According to ML-r2SCAN, C<sub>5</sub>H<sub>8</sub>N<sub>12</sub>O<sub>5</sub> (No. 2) (remark: without LO-TO splitting) has a highest phonon wavenumber at q = 0 (without LO–TO splitting) of 3208 cm^-1.
At the ML-r2SCAN level, NdAgBRu<sub>2</sub> (No. 221) (remark: without LO-TO splitting) shows a highest phonon wavenumber at q = 0 (without LO–TO splitting) of 509 cm^-1.
According to ML-r2SCAN+U, ZnInMoF6 (P312) (remark: without LO-TO splitting) has a highest phonon wavenumber at q = 0 (without LO–TO splitting) of 467 cm^-1.
According to ML-r2SCANh, Rb<sub>6</sub>Mo<sub>9</sub>IrRu<sub>2</sub>O<sub>36</sub> (No. 15) (remark: without LO-TO splitting) has a highest phonon wavenumber at q = 0 (without LO–TO splitting) of 997 cm^-1.
According to ML-r2SCAN, SrBa<sub>2</sub>S<sub>3</sub> (No. 164) (remark: without LO-TO splitting) has a highest phonon wavenumber at q = 0 (without LO–TO splitting) of 249 cm^-1.
According to ML-r2SCAN, ErOBr (P4/nmm) (remark: without LO-TO splitting) has a highest phonon wavenumber at q = 0 (without LO–TO splitting) of 555 cm^-1.
According to ML-r2SCAN, Cu<sub>4</sub>ZrO<sub>4</sub> (No. 13) (remark: without LO-TO splitting) has a highest phonon wavenumber at q = 0 (without LO–TO splitting) of 728 cm^-1.
At the ML-r2SCAN level, RbGaSe<sub>2</sub> (No. 140) (remark: without LO-TO splitting) shows a highest phonon wavenumber at q = 0 (without LO–TO splitting) of 273 cm^-1.
According to ML-r2SCAN+rVV10, In<sub>2</sub>Sn<sub>3</sub>S<sub>6</sub> (No. 225) (remark: without LO-TO splitting) has a highest phonon wavenumber at q = 0 (without LO–TO splitting) of 269 cm^-1.
At the ML-HSE06 level, Na2O2 (P63/mmc) (remark: without LO-TO splitting) shows a highest phonon wavenumber at q = 0 (without LO–TO splitting) of 835 cm^-1.
According to ML-r2SCAN+U, Na3MnF7 (P4/mbm) (remark: without LO-TO splitting) has a highest phonon wavenumber at q = 0 (without LO–TO splitting) of 665 cm^-1.
At the ML-r2SCAN level, BaAg<sub>2</sub>CrS<sub>4</sub> (No. 121) (remark: without LO-TO splitting) shows a highest phonon wavenumber at q = 0 (without LO–TO splitting) of 395 cm^-1.